Surrogate-model predictions

| formula | functional | remark | separation work [J m⁻²] |
|---|---|---|---|
| P6/mmm VB2(10-12) on Pbam PbZrO3(001) | ML-predicted r2SCAN+rVV10 | this method failed a lab check: work of separation | 2.7 |
| SrZrN2(10-14) (R-3m)/Sm2O2S(0001) (P-3m1) interface | ML-predicted r2SCAN+rVV10 | - | 1.1 |
| Cr5B3(001) (I4/mcm)/Mo(110) (Im-3m) interface | ML-predicted r2SCAN+rVV10 | - | 6.2 |
| BeSe(110) (F-43m)/MgF2(110) (P42/mnm) interface | ML-predicted r2SCAN+rVV10 | - | 0.4 |